Surrogate-model predictions

β-Ba2TiO4(001) with a tetragonal Ta2Ni(101) overlayer; ML-predicted r2SCAN+rVV10 (remark: this method failed a lab check: work of separation); work of separation W_sep: 1.78 J/m^2